These calculated values have been blurred a little, so none is exact

zinc-blende GaP, nearest-neighbour configuration of a single Te atom replacing P and a single N atom replacing P
functional: approximate HSE06
remark: the host may rearrange around N_P–Te_P(-1)
pair binding energy (N_P(0) + Te_P(+1) + 2 e⁻ → N_P–Te_P(-1)): 0.75 eV

polar orthorhombic HfO2, Mg_Hf-Mg_Hf complex
functional: approximate HSE06
remark: the host may rearrange around Mg_Hf–Mg_Hf(0); the host may rearrange around Mg_Hf(0)
neutral binding energy: 1.17 eV

4H-SiC, P on Si's site next to a vacancy of Si
functional: approximate HSE06
remark: P_Si–v_Si can rearrange into a lower defect; v_Si(-4) may not be converged; v_Si can rearrange into a lower defect
binding energy of the pair in charge state -3: 1.93 eV

theta-Al2O3, Hf_Al-Mg_Al pair
functional: approximate HSE06
binding energy (positive if they attract) (between neutral defects): 5.69 eV

bulk 2H-WS2, C on S's site next to C on S's site
functional: approximate HSE06
pair binding energy (C_S(-1) + C_S(-1) → C_S–C_S(-2)): 0.17 eV

bulk hexagonal BN, B at a site normally held by N in the first coordination shell of Al on the B sublattice
functional: approximate HSE06
remark: Al_B–B_N(+4) may not be converged; B_N(+1) may not be converged
association energy for Al_B(0) + B_N(+1) + 3 h⁺ → Al_B–B_N(+4): 3.52 eV

silicon, 1NN complex of a single S atom replacing Si with substitutional Pt on the Si site
functional: approximate HSE06
defect-pair binding energy for Pt_Si(-1) + S_Si(0) + e⁻ → Pt_Si–S_Si(-2): 1.94 eV

β-Si3N4, B substituting for Si adjacent to B substituting for Si
functional: approximate HSE06
binding energy (positive if they attract) (B_Si(-1) + B_Si(0) → B_Si–B_Si(-1)): 0.49 eV

wurtzite GaN, C replacing a Ga atom paired with In on the Ga site
functional: approximate HSE06
binding energy (positive if they attract) (C_Ga(+1) + In_Ga(0) → C_Ga–In_Ga(+1)): 0.27 eV

monoclinic ZrO2 (space group P21/c), substitutional Al on the Zr site immediately neighbouring the Mg-on-Zr substitution
functional: approximate HSE06
remark: the host may rearrange around Al_Zr–Mg_Zr(0)
stabilization energy of the pair in Al_Zr(0) + Mg_Zr(0) → Al_Zr–Mg_Zr(0): 1.13 eV

HfZrO4 (space group Pc), single N atom replacing O as a nearest neighbour of one Y atom in place of a host Hf atom, an ordered alloy
functional: approximate HSE06
binding energy of the complex formed via N_O(+4) + Y_Hf(-1) → N_O–Y_Hf(+3): 0.6 eV

α-quartz SiO2, substitutional N on the O sublattice next to a vacancy on the O site
functional: approximate HSE06
remark: N_O–v_O(+2) has rearranged away from the named sites
binding energy (attraction positive) for N_O(0) + v_O(+2) → N_O–v_O(+2): 0.85 eV

cubic BAs (space group F-43m), Si-on-B substitution paired with Si occupying one B site at nearest-neighbour distance
functional: approximate HSE06
complex binding energy for total charge +1: -0.09 eV

diamond-cubic Ge (space group Fd-3m), 1NN complex of the N_Ge substitutional defect with Si substituting for Ge
functional: approximate HSE06
energy lowering upon pairing, N_Ge(-1) + Si_Ge(0) → N_Ge–Si_Ge(-1): 0.14 eV

wurtzite AlN (space group P63mc), Ca on Al's site next to Li on Al's site
functional: approximate HSE06
remark: the host may rearrange around Ca_Al–Li_Al(+1)
binding energy (positive if they attract) (Ca_Al(0) + Li_Al(+1) → Ca_Al–Li_Al(+1)): 0.73 eV

diamond, complex of Sn occupying one C site and the Be-on-C substitution at nearest-neighbour separation
functional: approximate HSE06
binding energy of the pair in charge state 0: 5.98 eV

fluorite CaF2, O substituting for F directly beside a vacancy on the F sublattice
functional: approximate HSE06
remark: the host may rearrange around O_F–v_F(+2); the host may rearrange around O_F(+1)
pair binding energy (O_F(+1) + v_F(+1) → O_F–v_F(+2)): -0.48 eV

zircon, ZrSiO4, Al_Si-N_O complex
functional: approximate HSE06
binding energy (positive if they attract) (Al_Si(-1) + N_O(0) → Al_Si–N_O(-1)): -0.3 eV

hexagonal La2O3, La monovacancy immediately neighbouring the Sr_La substitutional defect
functional: approximate HSE06
binding energy associated with Sr_La(-1) + v_La(-3) → Sr_La–v_La(-4): -0.54 eV

β-Ga2O3, Al on Ga's site next to Al on Ga's site
functional: approximate HSE06
binding energy (positive if they attract) (between neutral defects): 0.19 eV

bixbyite In2O3, nearest-neighbor pair of a silicon atom occupying an indium site and a C_O substitution
functional: approximate HSE06
remark: C_O–Si_In(+3) has rearranged away from the named sites
binding energy (positive if they attract) (C_O(+2) + Si_In(+1) → C_O–Si_In(+3)): 0.94 eV

zircon-type HfSiO4, P_Si substitutional defect as a nearest neighbour of substitutional P on the Si site
functional: approximate HSE06
remark: some electrons of P_Si–P_Si(-6) may be the host's own; P_Si–P_Si(-6) may not be converged; the host may rearrange around P_Si–P_Si(-6); some electrons of P_Si(-3) may be the host's own
complex binding energy, P_Si(-3) + P_Si(-3) → P_Si–P_Si(-6): -0.92 eV

zinc-blende ZnS, Al_Zn-Al_Zn complex
functional: approximate HSE06
binding energy at E_F = the conduction band's bottom: 0.64 eV

zinc-blende GaAs, S_As-V_Ga pair
functional: approximate HSE06
remark: v_Ga can rearrange into a lower defect
binding energy (positive if they attract) (Fermi level at mid-gap): 1.44 eV

zinc-blende ZnSe, nearest-neighbour pair of In occupying one Zn site and an empty Se lattice site
functional: approximate HSE06
pair binding energy at total charge -1: 2.26 eV

cubic Sc2O3 (space group Ia-3), Mg_Sc substitution paired with an oxygen vacancy
functional: approximate HSE06
binding energy associated with Mg_Sc(-1) + v_O(0) → Mg_Sc–v_O(-1): 0.14 eV

InGaZnO4 (space group P2/m), nearest-neighbor pair of Sn on the Ga site and a Li_Zn substitution, an ordered alloy
functional: approximate HSE06
binding energy (positive if they attract) (between neutral defects): 2.65 eV

alpha-SnO (space group P4/nmm), potassium at a tin site next to a Na_Sn substitution
functional: approximate HSE06
E_B (neutral): -0.52 eV

quartz-type GeO2, Ge vacancy immediately neighbouring one F atom in place of a host O atom
functional: approximate HSE06
remark: F_O–v_Ge(-3) may not be converged; F_O–v_Ge can rearrange into a lower defect; v_Ge can rearrange into a lower defect
energy lowering upon pairing, F_O(-1) + v_Ge(-2) → F_O–v_Ge(-3): 3.66 eV

wurtzite ZnO, nearest-neighbour configuration of Na occupying one Zn site and substitutional Mg on the Zn site
functional: approximate HSE06
remark: a level of Na_Zn may be missing
fixed-charge binding energy (q = -1): 0.06 eV

zinc-blende InP, nearest-neighbour configuration of the O_P substitutional defect and the O_P substitutional defect
functional: approximate HSE06
binding energy (positive if they attract) (between neutral defects): 0.61 eV

CuAu-type InGaAs2, vacant As site and the S_As substitutional defect side by side, an ordered alloy
functional: approximate HSE06
binding energy (positive if they attract) (between neutral defects): 0.03 eV